Estimates for ideal, clean interfaces

Q: What does ML-estimated r²SCAN+rVV10 give for molybdenum disilicide (101) [I4/mmm]/ditantalum silicide (112) [I4/mcm]?
A: The separation work is 4.11 J/m².

Q: What does ML-estimated r²SCAN+rVV10 give for vanadium nitride (100) [Fm-3m]/arsenic telluride (100) [C2/m] (remark: this method failed a lab check: work of separation)?
A: The separation work is 0.45 J/m².

Q: What does ML-estimated r²SCAN+rVV10 give for rhodium(100) [Fm-3m]/Bi2Te2Se(0001) [R-3m] (remark: this method failed a lab check: work of separation)?
A: The separation work is 1.71 J/m².

Q: What does ML-estimated r²SCAN+rVV10 give for titanium disilicide (021) [Cmcm]/dysprosium chloride (010) [Cmcm] (remark: this method failed a lab check: work of separation)?
A: The separation work is 0.25 J/m².

Task: estimate the ML-estimated r²SCAN+rVV10 result for Sm2O2Te(103) [I4/mmm]/strontium fluoride (110) [Fm-3m].
Answer: separation work 0.84 J/m²

Q: What does ML-estimated r²SCAN+rVV10 give for P6422 TaSi2(10-10) on P6222 NbGe2(10-10)?
A: The separation work is 4 J/m².

Task: estimate the ML-estimated r²SCAN+rVV10 result for thorium monotelluride (100) [Pm-3m]/bismuth oxytelluride (101) [I4/mmm] (remark: this method failed a lab check: work of separation).
Answer: separation work 3.57 J/m²

Q: What does ML-estimated r²SCAN+rVV10 give for I4mm Pb2ZrTiO6(100) [perovskite (110)] on Pm-3m CsAu(110)?
A: The separation work is 0.9 J/m².

Task: estimate the ML-estimated r²SCAN+rVV10 result for CuAu(101) on TiSi2(010) (C54 structure) (remark: this method has passed no lab check, and failed one on pairs that react).
Answer: ideal work of separation (W_sep) 2.89 J/m²

Q: What does ML-estimated r²SCAN+rVV10 give for Cmcm LaRh(010) on P63/mmc VP(10-10)?
A: The separation work is 1.88 J/m².

Task: estimate the ML-estimated r²SCAN+rVV10 result for niobium arsenide (001) [I4_1md]/copper(111) [Fm-3m].
Answer: separation work 4.01 J/m²

Task: estimate the ML-estimated r²SCAN+rVV10 result for AgMg(110) bonded to orthorhombic perovskite-type sodium tantalate (001) (remark: this method failed a lab check: a work of adhesion's change between two substrates).
Answer: ideal work of separation (W_sep) 1 J/m²